Neural-network predictions for materials that may not exist (not calculations).

Compound	Symmetry	Theory	Electron-phonon resistivity at 300 K [μΩ cm]
HgNi<sub>3</sub>VPo	P-42m	ML-DFT (r2SCAN)	61
Al<sub>3</sub>NiCuCa	P-6m2	ML-DFT (r2SCAN)	11.3
Ga<sub>3</sub>RhSc	I4mm	ML-DFT (r2SCAN)	30.3
GaTi<sub>2</sub>Si<sub>3</sub>	Pmmn	ML-DFT (r2SCAN)	23.0
HfSc	Pmma	ML-DFT (r2SCAN)	72
BeMn<sub>3</sub>Ta<sub>3</sub>HfSi<sub>4</sub>	P-6m2	ML-DFT (PBEsol)	87
Cu<sub>3</sub>Co<sub>2</sub>Cr<sub>9</sub>AlBaO<sub>9</sub>	P4/mmm	ML-DFT (PBEsol)	57
AuBaGe<sub>3</sub>	I4mm	ML-PBEsol + spin-orbit coupling	20.6